Formula, Symmetry, Theory, Result
CHf₄O, P2₁/c, "ML-r²SCAN, quasi-harmonic to first order", r²SCAN orientation-averaged coefficient of linear thermal expansion at room temperature 6 ppm/°C
lead iridium oxide Pb₅Ir₃O₁₄, R-3m, ML-r2SCAN, estimated VBM–CBM gap 0.0 eV